- MnI<sub>2</sub> [R-3m], at 300 K: ML-r2SCAN+U+rVV10 4ph percentage of the scattering rate of heat-carrying modes 10.5
- Mg<sub>2</sub>CdHgTe<sub>2</sub>S<sub>2</sub> [C2], at 300 K: ML-r2SCAN+rVV10 4ph percentage of the scattering rate of heat-carrying modes 25.3
- Ba<sub>6</sub>Sb<sub>2</sub>PdS<sub>3</sub> [C2/m], at 300 K: ML-r2SCAN+rVV10 4ph percentage of the scattering rate of heat-carrying modes 8.5
- La4N2Te2Se [C2/m], at 300 K: ML-r2SCAN+rVV10 4ph percentage of the scattering rate of heat-carrying modes 8.5
- GaSb<sub>3</sub>O<sub>6</sub> [Cc], at 300 K: ML-r2SCAN meta-GGA 4ph percentage of the scattering rate of heat-carrying modes 18.9
- AuFe<sub>3</sub>O<sub>6</sub> [P-1], at 300 K: ML-r2SCAN meta-GGA 4ph percentage of the scattering rate of heat-carrying modes 6.1
- BaAlCuTe<sub>3</sub> [R3c], at 300 K: ML-r2SCAN+rVV10 4ph percentage of the scattering rate of heat-carrying modes 14.4
- LaAlBiSbO<sub>6</sub> [P-1], at 300 K: ML-r2SCAN+U 4ph percentage of the scattering rate of heat-carrying modes 13.0
- NaBiO<sub>2</sub> [R-3m], at 300 K: ML-r2SCAN+rVV10 4ph percentage of the scattering rate of heat-carrying modes 14.8
- LiTlZn<sub>14</sub>S<sub>16</sub> [P3m1], at 300 K: ML-r2SCAN+rVV10 4ph percentage of the scattering rate of heat-carrying modes 16.0
- MgZn<sub>3</sub>S<sub>4</sub> [I4/mmm], at 300 K: ML-r2SCAN meta-GGA 4ph percentage of the scattering rate of heat-carrying modes 17.6
- LiRaSb [P6<sub>3</sub>/mmc], at 300 K: ML-r2SCAN meta-GGA 4ph percentage of the scattering rate of heat-carrying modes 17.8
- AgYSe<sub>2</sub> [C2/m], at 300 K: ML-r2SCAN meta-GGA 4ph percentage of the scattering rate of heat-carrying modes 20.2
- Na2Mg2TiMnF11 [Cm], at 300 K: ML-r2SCAN+U 4ph percentage of the scattering rate of heat-carrying modes 19.0
- NiMnCr<sub>2</sub>O<sub>6</sub> [R3], at 300 K: ML-r2SCAN+U 4ph percentage of the scattering rate of heat-carrying modes 2.34
- AuKO<sub>2</sub> [R-3m], at 300 K: ML-r2SCAN meta-GGA 4ph percentage of the scattering rate of heat-carrying modes 14.7
- CaY<sub>4</sub>O<sub>7</sub> [C2/c], at 300 K: ML-r2SCAN meta-GGA 4ph percentage of the scattering rate of heat-carrying modes 8.2
- Sc<sub>2</sub>Pt<sub>2</sub>SbAs [Pm], at 300 K: ML-r2SCAN meta-GGA 4ph percentage of the scattering rate of heat-carrying modes 4.85
- Mg<sub>2</sub>AlCr<sub>3</sub>S<sub>8</sub> [R-3m], at 300 K: ML-r2SCAN meta-GGA 4ph percentage of the scattering rate of heat-carrying modes 4.05
- Na<sub>2</sub>S [Fm-3m], at 300 K: ML-r2SCAN meta-GGA 4ph percentage of the scattering rate of heat-carrying modes 12.1
- PrB2O4Br [P-1], at 300 K: ML-r2SCAN meta-GGA 4ph percentage of the scattering rate of heat-carrying modes 14.0
- MgMnCo<sub>2</sub>F<sub>8</sub> [C2/m], at 300 K: ML-r2SCAN+U 4ph percentage of the scattering rate of heat-carrying modes 12.0
- Gd6TeO12 [R-3], at 300 K: ML-r2SCAN meta-GGA 4ph percentage of the scattering rate of heat-carrying modes 5.06
- FeSi<sub>2</sub> [Cmce], at 300 K: ML-r2SCAN meta-GGA 4ph percentage of the scattering rate of heat-carrying modes 2.51